According to ML-r²SCAN, the yttrium pyrogermanate (110) surface (C2/m, No. 12) (from the bulk band edges) has an IP of 7.3 eV.
At the ML-r2SCAN+rVV10 level, Ag(001) on BN(0001) (layered boron nitride structure) (remark: this method failed a lab check) shows a work of interfacial separation per unit area of 0.4 J/m2.
At the ML model of the study of a defect (r2SCAN, against HSE06's band edges) level, B on Ga's site in InGa3P4 (P-43m) (remark: further charges may be stable) shows a formation energy of the defect with the Fermi level at mid-gap, under growth conditions that favour it of 1.3 eV.
At the ML-r²SCAN level, Pd3Si5P6 (P-43m, No. 215) shows a predicted bandgap of 0.1 eV.